Estimates, from a fitted model

ML-estimated Debye characteristic temperature [K]:
Mn2.66Pt0.02Rh4.98B2 354
YbPt3P 205
GdS3 263
SrAg2GeSe4 176
HoV 204
SiTeO4 402
NbAlRh2 343
KAsPtSe2 173
Cd0.98Au0.02 195
Pb0.7Sn0.3Se0.38Te0.62 178
CeV2Pd2 218
Ba3MnRhO6 322
orthorhombic PtSb1.14Sn0.86 (Pnnm, orthorhombic) 250
Sc0.97Ta0.03Al3 599
GdEuCuTe3 179
PrSbS (P4/nmm) 263
TaGeRu 278
PdTe5Zr 166
YPt3O 252
cubic Al2F (Pa-3, cubic) 496
Sn0.24Sb1.76Pt 260
CeRh2Al2C 347
NTiNb 524
BiInSe 146
Al15Co2S15 424
EuPd2Si4 331
Hf0.06Zr0.94As1.58Se0.39 350
BaMg3Pt 223
Yb2Ni2GeO7 466
Sr5Ga4Sb5 216
HoSiGe 325
FeInPt2 221